Surrogate-model predictions

ML-HSE06 predicts that the first-neighbour pair formed by the Cd_Hf substitutional defect and one Cu atom in place of a host Hf atom in HfO2 [Pca21] has a binding energy (positive if they attract) (Cd_Hf(-1) + Cu_Hf(-1) → Cd_Hf–Cu_Hf(-2)) of 0.77 eV.

surrogate HSE06 predicts that interstitial Cl beside substitutional Sb on the B sublattice in h-BN has a binding energy for Sb_B(0) + Cl_i(0) → Sb_B–Cl_i(0) of 1.61 eV.

ML-estimated HSE06 gives C on Si's site next to Sc on Si's site in α-quartz SiO2 a neutral binding energy of 1.47 eV.

ML-HSE06 predicts that a single Ge vacancy directly beside In substituting for Ge in SiGe, ordered as zinc blende (the real alloy is random) has a binding energy of the pair in charge state -3 of 0.12 eV.

ML-estimated HSE06 predicts that a nearest-neighbor pair of a Co atom at an interstitial site and substitutional Ag on the Si sublattice in c-Si has a fixed-charge binding energy for Ag_Si(0) + Co_i(+1) → Ag_Si–Co_i(+1) of 0.7 eV.

ML-estimated HSE06 predicts that B on Sn's site next to P on O's site in α-SnO [P4/nmm] has a binding energy (positive if they attract) (Fermi level at the valence band's top) of 1.32 eV.

ML-HSE06 predicts that one Fe atom in an interstitial position next to one Ge atom in place of a host W atom in bulk 2H-WSe2 has a binding energy (Fermi level at the conduction band's bottom) of 0.88 eV.

ML-predicted HSE06 gives a N interstitial beside a Cr interstitial in wurtzite GaN a binding energy for Cr_i(+1) + N_i(-1) → Cr_i–N_i(0) of 2.02 eV.

surrogate HSE06 predicts that Nb on the Mo site paired with substitutional Ta on the Mo sublattice in bulk 2H-MoS2 has a charge-neutral pair binding energy of -0.22 eV.

surrogate HSE06 predicts that the Li_Si-Si_N complex in sinoite (Si2N2O) has a binding energy of the complex formed via Li_Si(-3) + Si_N(-1) → Li_Si–Si_N(-4) of -1.23 eV.

ML-predicted HSE06 gives a single S atom replacing O directly beside substitutional W on the Zn site in InGaZnO4 [P2/m] (an ordered alloy) a binding energy for S_O(0) + W_Zn(+3) → S_O–W_Zn(+3) of -0.04 eV.

ML-predicted HSE06 predicts that interstitial N with Sn substituting for Ti as its nearest neighbour in rutile TiO2 [P42/mnm] has a binding energy (attraction positive) for Sn_Ti(0) + N_i(0) → Sn_Ti–N_i(0) of -0.09 eV.

estimated HSE06 predicts that a C interstitial beside a C_Ce substitution in fluorite CeO2 has a binding energy (attraction positive) for C_Ce(0) + C_i(0) → C_Ce–C_i(0) of 3.51 eV.

ML-estimated HSE06 gives I in place of one O atom next to P on the Si site in zircon-type ZrSiO4 a pair binding energy (I_O(+1) + P_Si(+1) → I_O–P_Si(+2)) of -0.22 eV.

ML-HSE06 predicts that the Lu_Sn-V_Sn complex in rutile SnO2 [P42/mnm] has a neutral-state association energy of 1.97 eV.

surrogate HSE06 gives the C_N-In_Al complex in wurtzite AlN a binding energy associated with C_N(0) + In_Al(0) → C_N–In_Al(0) of 0.36 eV.

surrogate HSE06 gives Si substituting for O directly beside the S-on-O substitution in bixbyite In2O3 an association energy for S_O(+2) + Si_O(+4) → S_O–Si_O(+6) of -0.43 eV.

estimated HSE06 gives the Si_Ga substitutional defect and the P_Ga substitutional defect on neighbouring sites in monoclinic Ga2O3 a complex binding energy, P_Ga(0) + Si_Ga(+1) → P_Ga–Si_Ga(+1) of 0.21 eV.

surrogate HSE06 predicts that O on the N site next to interstitial Li in β-Si3N4 has a binding energy (positive if they attract) (Fermi level at mid-gap) of -0.61 eV.

ML-predicted HSE06 gives a Li_i interstitial beside interstitial hydrogen in θ-Al2O3 [C2/m] a charge-neutral pair binding energy of 4.25 eV.

ML-estimated HSE06 predicts that an empty Zn lattice site in the first coordination shell of the F_i defect in wurtzite ZnO has an energy lowering upon pairing, v_Zn(0) + F_i(-1) → v_Zn–F_i(-1) of 1.76 eV.

ML-predicted HSE06 predicts that As at an Al site next to a Cu atom occupying an Al site in rhombohedral LaAlO3 has a binding energy (positive if they attract) (between neutral defects) of 3.57 eV.

estimated HSE06 predicts that Si on Ga's site next to W on Ga's site in zinc-blende GaAs has a binding energy of the complex formed via Si_Ga(+1) + W_Ga(+1) → Si_Ga–W_Ga(+2) of -0.19 eV.

ML-HSE06 gives the B_Hf-H_i pair in HfZrO4 [Pc] (an ordered alloy) a neutral binding energy of 5.42 eV.

ML-estimated HSE06 predicts that K at a site normally held by Y directly beside an extra F atom between lattice sites in cubic Y2O3 has a fixed-charge binding energy (q = -1) of 1.46 eV.

ML-HSE06 predicts that a nearest-neighbor pair of a Si_C substitution and an Ag_Si substitution in 4H-SiC has a binding energy for all-neutral constituents of 1.4 eV.